{"compound": "VWO4", "space_group": "No. 2", "method": "ML-HSEsol", "E_f [eV per atom]": -2.33}